# ML estimates for possibly hypothetical materials

When Ru4AlSi3 (space group R-3m) is calculated with ML-r2SCAN, the shear modulus is 127 GPa.
We ran ML-r2SCAN on monoclinic ScY3Zn2 (space group C2/m) and found that its plasma frequency ω_p is 1.93 eV.
We ran ML-r2SCAN on a-Si–Sr–O–N (33.5 at.% Si, 2.1 at.% Sr, 54.7 at.% O and 9.7 at.% N) (remark: a learned potential made the glass) and found that its formation energy per atom (ΔE_f) is -2.60 eV/atom.
When ZrNi5P (space group P4/mmm) is calculated with ML-r2SCAN, the predicted energy gap is 0.00 eV.
When the (100) surface of NaV3O8 (space group P21/m) is calculated with ML-r2SCAN, the surface energy is 0.29 J m⁻².
We ran ML-r2SCAN on the (001) surface of Cu5TiP (space group P4/mmm) and found that its work function is 5.05 eV.
When the β-Ga1.25Al0.75O3/β-In0.25Al0.75GaO3 heterojunction on a (010) β-Al0.25Ga1.75O3 substrate is calculated with an ML model of a dielectric-dependent hybrid+SOC (remark: this method failed a lab check), the VBO (β-Al0.75Ga1.25O3 − β-Al0.75In0.25GaO3) is 0.00 eV.
When Sr4AlBi4 (space group P42/nmc) is calculated with ML-r²SCAN+rVV10, the orientation-averaged linear expansion coefficient α(300 K) is 14.3 ppm/K.
When a-SiAsSeS (atomic ratio Si:As:Se:S = 14:20:32:34) is calculated with ML-r2SCAN (remark: a learned potential made the glass), the static dielectric constant ε_0 is 7.07.
We ran ML-r2SCAN on the (111) surface of ThGe (space group Pnma) and found that its work function is 3.36 eV.
We ran ML-r²SCAN+rVV10 on trigonal VGeTe3 (space group P-3m1) (remark: without LO-TO splitting) and found that its top zone-centre optical mode is 305 1/cm.
When a film of BaZrO3(110) (Pm-3m) on CaO2H2(0001) (P-3m1) is calculated with ML-r²SCAN+rVV10 with HSE06 band edges, the VBO (BaZrO3 − CaO2H2) is 0.69 eV.